Estimates from a network trained on simulations for real and hypothetical materials (not first-principles results)

ML-r2SCAN run on orthorhombic Ca2Ni4Al3(0 4 1) surface (Cmce) finished: surface energy = 1.29 J/m²
ML-r2SCAN run on monoclinic MgZr5P6 (C2/m) finished: plasma energy ħω_p = 4.40 eV
an ML model of the study of adsorption in HSE06+D4 (starting from r²SCAN's structures) run on cubic MnCoRuZn(1 0 0) surface (F-43m) finished: HSE06+D4 adsorption energy of hydrogen = -0.87 eV
ML-HSE06 run on hexagonal boron nitride (P6_3/mmc), carbon on the nitrogen site (remark: further charges may be stable) finished: (−/0) acceptor level above the valence band = 2.34 eV
ML-r2SCAN run on monoclinic Hf8Sc2Ga2Si5 (Cm) finished: bulk elastic modulus = 131 GPa
ML-r²SCAN+rVV10 run on Bi (R-3m), dilute Mg solute finished: enthalpy of dissolution of the solute from its elemental form = 0.38 eV
ML-r²SCAN+rVV10 with HSE06 band edges run on monolayer MoS2 on ZrTe2 (remark: this method failed a lab check) finished: n-SBH = 0.82 eV
ML-r2SCAN run on Rb2ErScS4 (P21/c), (011) surface (remark: 4f levels left out) finished: ionization energy = 4.51 eV